Rough figures, taken from calculations and perturbed at random

With approximate HSE06, we obtain for the nearest-neighbour configuration of a vacancy on the Ga sublattice and the Mn_Ga substitutional defect in wurtzite GaN an energy released by the reaction Mn_Ga(+1) + v_Ga(+1) → Mn_Ga–v_Ga(+2) of 0.61 eV.